C14H18O12S2Mg(021) slab [P-1, #2], from the bulk band edges; ML-r²SCAN+rVV10; ionisation energy 6.2 eV
tetragonal La2O2Te(101)/tetragonal SrTiN2(001) stack; ML-r²SCAN+rVV10 with HSE06 band edges; band offset VBM(La2O2Te) − VBM(SrTiN2) 0.1 eV
scandium yttrium aluminum oxide (ScYAl2O6) [P2_1/m, #11], (100) slab; an ML model of the study of adsorption in HSE06 (starting from r²SCAN's structures); F adsorption energy (HSE06) 0.9 eV
VIr3Al2 [P-3m1], (02-21) surface; ML-r2SCAN meta-GGA; r2SCAN-calculated hydrogen adsorption energy ΔE_H -0.8 eV
Sr2La2MgOsO8 [P-1, #2]; ML-r2SCAN meta-GGA; estimated VBM–CBM gap 0.4 eV
non-crystalline silicon tantalum scandium oxynitride (Ta/(Si+Ta+Sc) = 0.37, Sc/(Si+Ta+Sc) = 0.22, N/(N+O) = 0.23); an ML model of a learned potential; density 5.0 g/cm3
Cd0.375Mg0.625Se/Al0.4375Ga0.5625As on GaAs(001); ML-HSE06+SOC (remark: this method failed a lab check); band offset CBM(Al0.4375Ga0.5625As) − CBM(Cd0.375Mg0.625Se) 0.5 eV
Co3Mo4Pd3O11F19 [I41/a]; ML-r²SCAN+U (remark: without LO-TO splitting); highest-frequency Γ mode without LO–TO splitting 1007 1/cm
cubic RbCl(100) deposited on rhombohedral KYS2(0001); ML-r²SCAN+rVV10 (remark: this method failed a lab check); interface separation energy 0.3 J/m²
Fm-3m TiN(100) on R-3c Al2O3(01-12); ML-r²SCAN+rVV10 with HSE06 band edges (remark: this method failed a lab check); n-type Schottky barrier height 3.4 eV
Pd3Ag8 intermetallic [C2/m, #12], (20-1) slab; ML-r2SCAN meta-GGA; WF 4.5 eV
strontium vanadium oxide (Sr3VO6) [Cmc2_1, #36]; ML-r2SCAN meta-GGA (remark: without LO-TO splitting); highest-frequency Γ mode without LO–TO splitting 857 1/cm
a-Mo0.62Cu0.38; ML-r2SCAN meta-GGA (remark: a learned potential made the glass); density 9.7 g/cm3
non-crystalline Ge0.12Si0.14Te0.26Se0.48; an ML model of a learned potential; density 4.1 g/cm3
non-crystalline Ga0.13Se0.06S0.81; ML-r²SCAN+rVV10 (remark: a learned potential made the glass); density 2.5 g/cm3
CoSi on InP(110); ML-r2SCAN meta-GGA; areal energy density of the interface 1.7 J/m²
ThPd4 [I4/mmm], (001) surface; ML-r2SCAN meta-GGA; WF 4.4 eV
La3IrNi2In3 intermetallic [P-62m, #189]; ML-r2SCAN meta-GGA; bulk modulus B 83 GPa
TaO2I [Pnma]; ML-r²SCAN and r²SCAN+rVV10; ε_∞ 5.8
junction between In0.0625Al0.5625Ga0.375N and AlGaN (Al content 6.25%), (0001) orientation, at the in-plane lattice constant of GaN; ML-HSE06+SOC (remark: this method failed a lab check); band offset VBM(In0.0625Al0.5625Ga0.375N) − VBM(Al0.0625Ga0.9375N) -0.3 eV
Ta5Co intermetallic [C2/m, #12]; ML-r2SCAN meta-GGA; formation energy from the elements 0.0 eV per atom
scandium [Im-3m, #229], dilute-limit Hf incorporation; ML-r2SCAN meta-GGA; impurity solution energy relative to its pure element 0.5 eV
junction between InGaSb (In content 18.75%) and InAsP (P content 87.5%), (001) orientation, at the in-plane lattice constant of InP; ML-HSE06+SOC (remark: this method failed a lab check); band offset CBM(InAs0.125P0.875) − CBM(In0.1875Ga0.8125Sb) -0.5 eV
Ir2WO7 [Cmc21]; ML-r²SCAN+rVV10; estimated VBM–CBM gap 0.0 eV